* Al2SnTe (I-42d), (110) surface: ML-r2SCAN+rVV10 ionization energy 4.87 eV